Estimated by a model fitted to DFT

crystal; theory; remark; work of interfacial separation [J m-2]
I4/mcm AgAuF₄ (110) on Cc Cu₂GeSe₃ (010); surrogate r²SCAN+rVV10; -; 0.68
F4̄3m GaSb (110) on Pbcn MgTe₂O₅ (001); surrogate r²SCAN+rVV10; -; 0.31
Pm3̄m BaZrO₃ (110) on Fm3̄m HfO₂ (110); surrogate r²SCAN+rVV10; -; 2.46
Pm3̄m TiIr₃ (111) on R3̄c GaF₃ (011̄2); surrogate r²SCAN+rVV10; this method failed a lab check: work of separation; 0.91
P4132 Ta3Al2C(110) on I4/m Nb5Se4(110); surrogate r²SCAN+rVV10; -; 2.07
P6₃/mmc Ti₃SiC₂ (0001) on P6₃/mcm Zr₅Ge₃ (0001); surrogate r²SCAN+rVV10; -; 3.78
Fm3̄m Co (110) on Pmn2₁ Ag₃PS₄ (100); surrogate r²SCAN+rVV10; this method failed a lab check: work of separation; 1.89
I4̄ ZnGa₂Se₄ (100) on P4/nmm WO₃ (001); surrogate r²SCAN+rVV10; -; 0.15
Pnma ZrPtGe (001) on P4̄m2 AlGaAs₂ (100) [zincblende (110)]; surrogate r²SCAN+rVV10; this method failed a lab check: work of separation; 1.83
Pnma Ca₂Si (001) on Fd3̄m Ca₂Ta₂O₇ (100); surrogate r²SCAN+rVV10; -; 1.81
P-4m2 Si3Ge(110) [diamond structure (100)] on F-43m GaAs(100); surrogate r²SCAN+rVV10; -; 3.06
Pm3̄n Mo₃Si (100) on I4₁/a SrZnF₄ (001); surrogate r²SCAN+rVV10; this method failed a lab check: work of separation; 0.85